Approximate values: calculated results with some random noise added.

Within the approximate DFT (r2SCAN) approximation, the highest saddle-point energy for solute jumps for Zn migration by the vacancy mechanism in Rh (Fm-3m, fcc, on Rh's site, paired with a vacancy of Rh) takes the value 0.96 eV.
The binding energy E_b (positive means attraction) for neutral defects obtained with approximate hybrid DFT (HSE06) for a vacancy of Si next to interstitial O in β-Si3N4 (P63/m) (remark: v_Si–O_i(0) can rearrange into a lower defect; v_Si–O_i can rearrange into a lower defect; v_Si can rearrange into a lower defect) is about 2.84 eV.
Method: approximate hybrid DFT (HSE06); property: barrier to migration along the (1 0 0) plane; structure: O-vacancy-assisted migration of O-site F in monoclinic zirconium(IV) oxide (q = +3) (remark: The guest and the vacancy have formal charges of one sign, so they may repel, and be kept together only by the definition); value: about 1.14 eV.
With exchange and correlation described by approximate r2SCAN+rVV10 with HSE06 band edges, the CBO (film relative to the substrate) for the InSe (0001) [P6_3/mmc]/cubic K2Pt (111) heterointerface is about -2.37 eV.
The approximate DFT (r2SCAN) ΔE_seg (In0.5Ga0.5As bulk → interface) for B substituting for Al, Ga or In at the In0.5Al0.5As/In0.5Ga0.5As(001) interface (0.72×10¹⁴/cm²) is -0.03 eV.
The hole barrier height for the hexagonal Zr (0001)/β-Ag2MoO4 (111) interface (remark: this method failed a lab check: a barrier's change between two metals on one substrate), according to approximate r2SCAN+rVV10 with HSE06 band edges, is about 1.62 eV.
We report the approximate DFT (r2SCAN) highest saddle-point energy for solute jumps for O-vacancy-assisted migration of O-site N in tetragonal tin(II) oxide (q = +1) as 1.63 eV.
